Task: estimate the ML-r2SCAN+rVV10 result for amorphous Ge–Se (56 at.% Ge and 44 at.% Se) (remark: a learned potential made the glass).
Answer: Young's modulus E 37.0 GPa

Q: What does ML-r2SCAN with HSE06 band edges give for a film of RuGa on diamond(110) (remark: this method failed a lab check)?
A: The barrier height ΦBn is 4.35 eV.

Task: estimate the ML-r2SCAN result for the (111) surface of Ni2RuPd in P4/mmm.
Answer: ΔE_H* (r2SCAN) -0.66 eV

Q: What does ML-r2SCAN+U and HSE06 give for MgTi4(VO4)6 in R-3?
A: The static εr is 24.5.

Task: estimate the ML-PBEsol result for a neutral Al vacancy in Pd₇Co₅Al₄₁Ca₇ in P-3m1 (Al-rich chemical potentials).
Answer: E_form 1.30 eV

Task: estimate the ML-r2SCAN result for Cs2Mn13Ge3 in I4/mmm.
Answer: G 23.9 GPa

Q: What does ML-r2SCAN+rVV10 give for UH4C8O6 in P-1?
A: The E_form is -0.95 eV/atom.

Task: estimate the ML-r2SCAN result for GaCu₅Fe₂ in P4/mmm.
Answer: bulk modulus 157 GPa

Task: estimate the ML-r2SCAN result for ScMgNaTeSe₂(010) surface in Imm2.
Answer: E_vac − E_VBM 4.62 eV

Task: estimate the ML-r2SCAN with HSE06's shift result for amorphous SiGeAlCaOx (Si:Ge:Al:Ca = 46:24:22:8) (remark: a learned potential made the glass; this method failed a lab check).
Answer: predicted optical gap E_opt from Tauc extrapolation 5.54 eV

Task: estimate the ML-r2SCAN result for CsLuSc₂S₅(100) surface in Cmc2₁ (from the bulk band edges).
Answer: E_vac − E_VBM 4.78 eV

Task: estimate the ML-r2SCAN result for crystalline AlN on top of a-ZrO₂, with 4.5 O/nm² at the interface (remark: a learned potential made the glass; this method failed a lab check).
Answer: effective gate work function φm,eff 4.00 eV

Q: What does ML-DD-RSH-CAM give for a F dopant on an O site in Al₂Se₃O₁₀ in P2₁/c (remark: further charges may be stable)?
A: The (+/0) defect level above the top of the valence band is 3.64 eV.

Task: estimate the ML-PBEsol result for Zn₄ZrY₃(110) surface in P4/mmm.
Answer: surface formation energy 1.35 J/m2

Task: estimate the ML-r2SCAN+rVV10 result for Rh(111) in contact with Co2Si-type Ni₂Si(101) (remark: this method failed a lab check).
Answer: ideal work of separation 4.51 J/m2

Task: estimate the ML-r2SCAN with HSE06's shift result for amorphous Si-P-O-N (cation ratio Si:P = 86:14, N/(N+O) = 0.29) (remark: a learned potential made the glass; this method failed a lab check).
Answer: predicted optical gap E_opt from Tauc extrapolation 5.59 eV

Q: What does ML-r2SCAN+rVV10 give for Nb2Bi2Sb2Te5O5 in P63/m?
A: The predicted electronic band gap is 0.18 eV.

Q: What does ML-r2SCAN give for largely disordered Hf3Cr on amorphous HfSiO4 with 4.5 O/nm² between them (remark: a learned potential made the glass; this method failed a lab check)?
A: The effective gate work function φm,eff is 3.87 eV.

Q: What does ML-r2SCAN give for HgLiAsO₄ in P-42₁m?
A: The static εr is 8.7.

Task: estimate the ML-r2SCAN result for Zn₃BaO₄ in P3₁21.
Answer: G 42.1 GPa

Task: estimate the ML-HSE06 result for AsH₄MgBr₃ in P1.
Answer: predicted electronic band gap 5.17 eV

Q: What does an ML model of a learned potential give for amorphous Al71Si29 oxide?
A: The volumetric mass density is 2.71 g cm⁻³.

Q: What does ML-HSE06 give for Na₂Se₂O₇ in P-1?
A: The predicted electronic band gap is 5.21 eV.

Task: estimate the ML-r2SCAN result for crystalline NbRu on amorphous HfO2 (remark: a learned potential made the glass).
Answer: unrelaxed interfacial separation energy per unit area 3.18 J/m2